Surrogate-model predictions

ML-estimated HSE06 predicts that a C–Li defect pair (C_i–Li_i) in monoclinic HfO2 has a pair binding energy for neutral pair from neutral constituents (energy released on pairing) of 2.52 eV.
estimated HSE06 gives a vacancy of O next to interstitial Ni in α-Al2O3 (space group R-3c) (remark: shallow levels aren't counted) a (+/2+) thermodynamic transition level above the valence band edge of 3.36 eV.